Mn1 O3 S1 in P21/c, No. 14 / ML-r2SCAN+U and HSE06 / static dielectric constant ε_0 7.2
Al3 Br3 P4 in Cmc21, No. 36 / ML-HSEsol / static dielectric constant ε_0 7.0
C9H11NO5 in P21, No. 4 / ML-r2SCAN meta-GGA / static dielectric constant ε_0 4.03
Li2ZrS3 in Pmm2 / ML-PBE0 / static dielectric constant ε_0 37.2
Bi1 O5 P1 in P212121, No. 19 / ML-r2SCAN and HSE06 / static dielectric constant ε_0 9.4
CeCaSbO in P4/nmm / ML-r2SCAN+U and PBEsol+U / static dielectric constant ε_0 26.7
Al1 As1 Ga2 S3 in Cm, No. 8 / ML-r2SCAN and r2SCAN+rVV10 / static dielectric constant ε_0 9.4
Br1 Pr1 Se1 in P4/nmm, No. 129 / ML-r2SCAN meta-GGA / static dielectric constant ε_0 15.2